Read every value below as a machine-learned estimate of what the stated method would give, not as a calculation or measurement. Some random noise has been added.

Q: What is the surrogate r2SCAN+rVV10 interfacial work of separation (both surfaces relaxed, impurity retained by the one that binds it more strongly) for the Co (0001)/CeO2 (111) stack with 7.9e14 hydrogen atoms per square centimetre between the layers (remark: this method failed a lab check: a work of adhesion's change between two substrates)? A: 1.2 J m⁻².
The predicted film-substrate work of separation (including relaxation, with the impurity remaining on the surface where it is more stable) for Cd (0001)/HfC (001) with aluminum at 0.20 monolayer coverage between film and substrate (remark: this method has passed no lab check, and failed one on pairs that react), using surrogate r2SCAN+rVV10, is about 1.85 J m⁻².
The surrogate r2SCAN+rVV10 work of separation (relaxed, with the impurity staying on whichever surface gives the lower energy) for the Sn (100)/Hf-ended SrHfO3 (101) interface after the addition of 3.0e14 sulfur atoms per square centimetre (remark: this method failed a lab check: a work of adhesion's change between two substrates) is about 0.8 J m⁻².
Question: For Ir (001)/corundum-type Ga2O3 (11-20) with 1.0e15 oxygen atoms per square centimetre between film and substrate (remark: not checked against measurements), what is the impurity-modified work of separation in surrogate r²SCAN? Answer: 0.29 J m⁻².
Surrogate r2SCAN+rVV10 puts the work of separation after relaxation for an interface holding 13.0 atoms of sulfur per square nanometre between Ag (111) and MoSi2 (001) (remark: this method has passed no lab check, and failed one on pairs that react) at about 1.1 J m⁻².
Applied to a film of W (110) on MoN (10-11) with an amount of carbon equivalent to 0.17 ML at the interface (remark: this method has passed no lab check, and failed one on pairs that react), surrogate r2SCAN+rVV10 gives the work of separation (relaxed, with the impurity staying on whichever surface gives the lower energy) as 4.6 J m⁻².
Note on an interface holding 1.3e15 fluorine atoms per square centimetre between Co (0001) and WO3 (001) (remark: not checked against measurements): work of adhesion (energy per area to part the interface into relaxed surfaces, leaving the impurity where the energy is lower) with surrogate r²SCAN is about 0.2 J m⁻².
